Surrogate-model predictions

{"compound": "4H-SiC", "system": "Ca_Si-Be_i pair", "method": "ML-HSE06", "neutral binding energy [eV]": 5.02}
{"compound": "InGaZnO4", "space_group": "P2/m", "system": "nearest-neighbor pair of a zinc atom occupying a gallium site and cadmium at a gallium site, an ordered alloy", "method": "estimated HSE06", "association energy for Cd_Ga(+1) + Zn_Ga(0) → Cd_Ga–Zn_Ga(+1) [eV]": 0.23}